Y15ZrSi16 (Cmm2) was studied in ML-r2SCAN, where its highest plasma frequency equals 3.64 eV.
MnRhGa2 (Amm2) was studied in ML-r2SCAN, where its highest plasma frequency equals 5.04 eV.